Nb(110) deposited on HfSi(111) by ML-r²SCAN+rVV10 (remark: this method failed a lab check) -> interface separation energy 3.86 J/m^2
Pd(001) deposited on rutile-type TiO2(110) by ML-r²SCAN+rVV10 (remark: this method failed a lab check) -> interface separation energy 1.23 J/m^2
Nb(110) deposited on TaN-terminated ε-TaN-type TaN(11−21) by ML-r²SCAN+rVV10 (remark: this method failed a lab check) -> interface separation energy 3.78 J/m^2
TiAl(101) on SnO2(101) (rutile structure) by ML-r²SCAN+rVV10 (remark: this method failed a lab check) -> interface separation energy 4.11 J/m^2
Ga(010) deposited on Hf-terminated SrHfO3(101) by ML-r²SCAN+rVV10 (remark: this method failed a lab check) -> interface separation energy 1.09 J/m^2
Cu3Au(111) deposited on SrHfO3(001) by ML-r²SCAN+rVV10 (remark: this method failed a lab check) -> interface separation energy 1.11 J/m^2
Zn(0001) deposited on RuO2(110) by ML-r²SCAN+rVV10 (remark: this method failed a lab check) -> interface separation energy 1.66 J/m^2
Ce(001) deposited on baddeleyite-type ZrO2(−111) by ML-r²SCAN+rVV10 (remark: this method failed a lab check) -> interface separation energy 1.77 J/m^2
Sb(0001) deposited on Ti-terminated Ti3AlC2(0001) by ML-r²SCAN+rVV10 (remark: this method failed a lab check) -> interface separation energy 2.13 J/m^2
NiAl(110) on LiTaO3(10−10) (lithium niobate structure) by ML-r²SCAN+rVV10 (remark: this method failed a lab check) -> interface separation energy 1.04 J/m^2
CuAu(101) deposited on BeAl2O4(101) by ML-r²SCAN+rVV10 (remark: this method failed a lab check) -> interface separation energy 0.99 J/m^2
CuPd(110) deposited on ScB2(10−11) by ML-r²SCAN+rVV10 (remark: this method failed a lab check) -> interface separation energy 3.53 J/m^2
AgMg(110) deposited on CeO2(111) by ML-r²SCAN+rVV10 (remark: this method failed a lab check) -> interface separation energy 1.45 J/m^2
Zn(0001) deposited on MgAl2O4(001) by ML-r²SCAN+rVV10 (remark: this method failed a lab check) -> interface separation energy 0.49 J/m^2
CuZn(110) deposited on YPO4(100) by ML-r²SCAN+rVV10 (remark: this method failed a lab check) -> interface separation energy 0.65 J/m^2
Nb(110) deposited on ReB2(10−10) by ML-r²SCAN+rVV10 (remark: this method failed a lab check) -> interface separation energy 5.48 J/m^2